Estimated by a model fitted to DFT

Formula  Method  Remark  Ideal work of separation (W_sep) [J/m^2]
Fm-3m Co2FeAl(100)/R-3c LaCuO3(01-12)  ML-predicted r²SCAN+rVV10  -  5
P4_2/mnm MoO2(001)/F-43m NdPdBi(100)  ML-predicted r²SCAN+rVV10  this method failed a lab check: work of separation  1.9